Machine-learning estimates, not calculations

1. monoclinic ZrO2, nearest-neighbour configuration of a vacancy left by a missing Zr atom and one F atom in an interstitial position: surrogate HSE06 (remark: shallow levels aren't counted) location of ε(-3/-5) above the valence band edge 2.71 eV
2. GaAs (F-43m), interstitial S in the -2 charge state, zinc-blende: surrogate r2SCAN migration enthalpy 1 eV